Estimates for ideal, clean interfaces

Bi2In4S9(001) [P21/m] grown on KZnF3(110) [Pm-3m]
functional: ML-predicted r2SCAN+rVV10
work of separation W_sep: 0.84 J/m2

Mo5Si3(101) [I4/mcm] grown on Nb4AlC3(0001) [P63/mmc]
functional: ML-predicted r2SCAN+rVV10
work of separation W_sep: 4.51 J/m2

MoTe2(0001) [P63/mmc] grown on SnF3(111) [Fm-3m]
functional: ML-predicted r2SCAN+rVV10
work of separation W_sep: 0.16 J/m2

Pt(001)/BaO-terminated cubic perovskite-structured BaSnO3(001) interface
functional: ML-predicted r2SCAN+rVV10
remark: this method failed a lab check: a work of adhesion's change between two substrates
work of separation W_sep: 1.2 J/m2

Co2MnGa(100) [Fm-3m] grown on AgAuF4(100) [I4/mcm]
functional: ML-predicted r2SCAN+rVV10
remark: this method failed a lab check: work of separation
work of separation W_sep: 3.56 J/m2

SmRh(111) [Pm-3m] grown on TiRu(110) [Pm-3m]
functional: ML-predicted r2SCAN+rVV10
work of separation W_sep: 3.65 J/m2

ScRh3(110) [Pm-3m] grown on WO3(001) [P4/nmm]
functional: ML-predicted r2SCAN+rVV10
remark: this method failed a lab check: work of separation
work of separation W_sep: 1.65 J/m2

Dy(10-10) [P63/mmc] grown on La3TaO7(001) [Cmcm]
functional: ML-predicted r2SCAN+rVV10
remark: this method failed a lab check: work of separation
work of separation W_sep: 2.23 J/m2